ML-r2SCAN predicts that magnesium boron nitride [Cmcm] has a stiffness coefficient c66 of 56 GPa.
ML-r2SCAN predicts that Mo₂ZnO₇ [P2₁] has a stiffness coefficient c66 of 15 GPa.
ML-r2SCAN+U predicts that Ti₄CrO₈ [C2/m] has a stiffness coefficient c66 of 83 GPa.
ML-r2SCAN predicts that Y3FeCo13Pt4 [I4/mmm] has a stiffness coefficient c66 of 73 GPa.
ML-r2SCAN predicts that BaGa₃Sr [Cm] has a stiffness coefficient c66 of 25 GPa.
ML-r2SCAN+U gives Ti₂Zr₂Mg₂Sr₂O₁₁ [P2/m] a stiffness coefficient c66 of 87 GPa.
ML-r2SCAN gives Al₆AuRu₅ [Immm] a stiffness coefficient c66 of 124 GPa.
ML-r2SCAN gives Ga₃Ir₄ScSr₂ [P4̄m2] a stiffness coefficient c66 of 53 GPa.
ML-r2SCAN+rVV10 predicts that YLaTe₄S₂ [Amm2] has a stiffness coefficient c66 of 35 GPa.
ML-r2SCAN predicts that Al₂ZrSc₉ [P4/mmm] has a stiffness coefficient c66 of 54 GPa.
ML-r2SCAN gives Ca2Ir2GaAl3 [Cm] a stiffness coefficient c66 of 34 GPa.
ML-r2SCAN gives Sn₈CoHf₄ [Pmm2] a stiffness coefficient c66 of 64 GPa.
ML-r2SCAN+rVV10 and r2SCAN predicts that Mg3TiSi2P4N2 [Cc] has a stiffness coefficient c66 of 50 GPa.
ML-r2SCAN predicts that CdCs₂Ge₄ [Fddd] has a stiffness coefficient c66 of 7 GPa.
ML-r2SCAN predicts that CuRh₄MgGe₂ [P4/mmm] has a stiffness coefficient c66 of 78 GPa.
ML-r2SCAN+U predicts that NiNd₂O₄ [Immm] has a stiffness coefficient c66 of 62 GPa.
ML-r2SCAN gives Zn₃Mg₄As₂O₁₂ [C2/c] a stiffness coefficient c66 of 61 GPa.
ML-r2SCAN+rVV10 gives Hf₃SnSe₂S₆ [Pmm2] a stiffness coefficient c66 of 43 GPa.
ML-r2SCAN+rVV10 gives Tl₂Se₅ [C2/m] a stiffness coefficient c66 of 10 GPa.
ML-r2SCAN+U gives Ta2WO6 [P42/mnm] a stiffness coefficient c66 of 216 GPa.
ML-r2SCAN gives Rh₃Zr₂Mg [P4/mmm] a stiffness coefficient c66 of 60 GPa.
ML-r2SCAN gives ScNbO₄ [P2/c] a stiffness coefficient c66 of 64 GPa.
ML-r2SCAN gives Pt₂Ni₂GaIn₂Ce₂ [P1] a stiffness coefficient c66 of 38 GPa.
ML-r2SCAN gives FeTa₂Ca₁₃Ba₃ [P4/mmm] a stiffness coefficient c66 of 12 GPa.